Machine-learning estimates, not calculations

estimated r2SCAN+rVV10 predicts that the Pnma PtSi(101)/Cmcm SrSn(010) interface has a work of separation W$_{sep}$ of 1.6 J/m². estimated r2SCAN+rVV10 gives the P-3m1 Ta$_2$C(10-10)/Fd-3m ZnCr$_2$O$_4$(111) interface (remark: this method failed a lab check: work of separation) a work of separation W$_{sep}$ of 3.57 J/m². estimated r2SCAN+rVV10 predicts that P21/m TaSe3(10-1) on P6/mmm BaAg5(0001) has a work of separation W$_{sep}$ of 1.09 J/m². estimated r2SCAN+rVV10 gives the P6$_3$/mcm Zr$_5$Si$_3$(10-10)/Cmcm HfGe$_2$(021) interface a work of separation W$_{sep}$ of 3 J/m².